Crystal, Space group, Method, "ε″ (interband, 1.5 eV)"
Al6Au2Cu4Ir3Sc9Zn3, Imm2, ML-r²SCAN, 22.9
Ag2Al9BiNi12Sc7, Fm-3m, ML-r²SCAN, 16.0
Ba3Cu5, Cmcm, ML-r²SCAN, 18.7
AsPu4Se2Te, P2/m, ML-r²SCAN+rVV10, 9.7
Ga3Pt4ScSr2, P-4m2, ML-r²SCAN, 19.3
AgAu9Sc5Sn3Y12, Pmm2, ML-r²SCAN, 21.1
Ca2Ge4ScZn3, P-4m2, ML-r²SCAN, 15.9
BaCaPdZn, R3m, ML-r²SCAN+rVV10, 15.2
TiNi8, I4/mmm, ML-r²SCAN, 36.7
O5Pr, P6/mmm, ML-r²SCAN, 0.76
OPd4S3Ta, P-4m2, ML-r²SCAN, 7.7
BaS16Ta12, Cm, ML-r²SCAN, 10.8
AgGa4La2Zn3, P-4m2, ML-r²SCAN, 23.6
P7Sb2Sn, I4/mmm, ML-r²SCAN, 21.3
Al13La4Y3ZnZr, P4mm, ML-r²SCAN, 31.7
W3Al5B, Cmcm, ML-r²SCAN, 18.6